Machine-learning estimates (not calculations):

## interface between Hf2Au and SiGe(110)
ML-r2SCAN with HSE06 band edges results
remark: this method failed a lab check
n-type Schottky barrier: 0.53 eV

## interface between ZrGa2 and Si(110), with interfacial Pt
ML-r2SCAN with HSE06 band edges results
remark: this method failed a lab check
n-type Schottky barrier: 0.51 eV

## interface between ZrN and Ge(001)
ML-r2SCAN with HSE06 band edges results
remark: this method failed a lab check
n-type Schottky barrier: 0.67 eV

## interface between ZrPt3 and AlGaAs2(001)
ML-r2SCAN with HSE06 band edges results
remark: this method failed a lab check
n-type Schottky barrier: 0.90 eV

## TaPt3 on F-terminated diamond(111)
ML-r2SCAN with HSE06 band edges results
remark: this method failed a lab check
n-type Schottky barrier: 0.81 eV

## interface between V3Si and ZnO(0001)
ML-r2SCAN with HSE06 band edges results
remark: this method failed a lab check
n-type Schottky barrier: -0.65 eV

## interface between LaZn5 and 3C-SiC(001)
ML-r2SCAN with HSE06 band edges results
remark: this method failed a lab check
n-type Schottky barrier: 0.46 eV

## RhAs on β-Ga2O3(010)
ML-r2SCAN with HSE06 band edges results
remark: this method failed a lab check
n-type Schottky barrier: 1.06 eV

## CoIn3 on SiGe(110)
ML-r2SCAN with HSE06 band edges results
remark: this method failed a lab check
n-type Schottky barrier: 0.75 eV

## ScPt3 on Si(110), with segregated Al
ML-r2SCAN with HSE06 band edges results
remark: this method failed a lab check
n-type Schottky barrier: 0.63 eV

## ZrIr3 on α-Ga2O3(0001)
ML-r2SCAN with HSE06 band edges results
remark: this method failed a lab check
n-type Schottky barrier: 0.60 eV

## interface between Ir and β-Ga2O3(-201)
ML-r2SCAN with HSE06 band edges results
remark: this method failed a lab check
n-type Schottky barrier: 1.07 eV

## interface between Ca and GaN(0001)
ML-r2SCAN with HSE06 band edges results
remark: this method failed a lab check
n-type Schottky barrier: 0.73 eV

## interface between Pt2Ga3 and Si(111)
ML-r2SCAN with HSE06 band edges results
remark: this method failed a lab check
n-type Schottky barrier: 0.72 eV

## interface between LaPb3 and ZnTe(110)
ML-r2SCAN with HSE06 band edges results
remark: this method failed a lab check
n-type Schottky barrier: 0.90 eV

## Er on c-BN(001)
ML-r2SCAN with HSE06 band edges results
remark: this method failed a lab check; 4f levels left out
n-type Schottky barrier: 3.45 eV

## interface between TiTe and GaN(000-1)
ML-r2SCAN with HSE06 band edges results
remark: this method failed a lab check
n-type Schottky barrier: 0.37 eV

## interface between RuO2 and GaN(000-1)
ML-r2SCAN with HSE06 band edges results
remark: this method failed a lab check
n-type Schottky barrier: 1.79 eV

## WIr3 on ZnO(10-10)
ML-r2SCAN with HSE06 band edges results
remark: this method failed a lab check
n-type Schottky barrier: 0.06 eV

## Ca5Sb3 on Ga2AsP(110)
ML-r2SCAN with HSE06 band edges results
remark: this method failed a lab check
n-type Schottky barrier: 0.98 eV

## interface between Mn3GaC and Si(001)
ML-r2SCAN with HSE06 band edges results
remark: this method failed a lab check
n-type Schottky barrier: 0.45 eV

## interface between WB and O-terminated diamond(001)
ML-r2SCAN with HSE06 band edges results
remark: this method failed a lab check
n-type Schottky barrier: 3.52 eV

## interface between IrSi and O-terminated diamond(001)
ML-r2SCAN with HSE06 band edges results
remark: this method failed a lab check
n-type Schottky barrier: 3.17 eV

## interface between Nb3Ga2 and Ga2AsSb(110)
ML-r2SCAN with HSE06 band edges results
remark: this method failed a lab check
n-type Schottky barrier: 0.07 eV

## interface between Ru2B3 and AlGaSb2(001)
ML-r2SCAN with HSE06 band edges results
remark: this method failed a lab check
n-type Schottky barrier: 0.43 eV

## Sc5Si3 on diamond(001)
ML-r2SCAN with HSE06 band edges results
remark: this method failed a lab check
n-type Schottky barrier: 3.96 eV

## interface between NbCrN and AlN(0001)
ML-r2SCAN with HSE06 band edges results
remark: this method failed a lab check
n-type Schottky barrier: 2.95 eV

## interface between HfGe and InP(110)
ML-r2SCAN with HSE06 band edges results
remark: this method failed a lab check
n-type Schottky barrier: 0.25 eV

## interface between ErPt3 and InP(110)
ML-r2SCAN with HSE06 band edges results
remark: this method failed a lab check; 4f levels left out
n-type Schottky barrier: 0.37 eV

## ZrZn2 on Si(110), with segregated S
ML-r2SCAN with HSE06 band edges results
remark: this method failed a lab check
n-type Schottky barrier: 0.31 eV

## interface between Nb3Pt and AlAs(001)
ML-r2SCAN with HSE06 band edges results
remark: this method failed a lab check
n-type Schottky barrier: 0.80 eV

## interface between PtAl2 and Ga2AsSb(110)
ML-r2SCAN with HSE06 band edges results
remark: this method failed a lab check
n-type Schottky barrier: 0.15 eV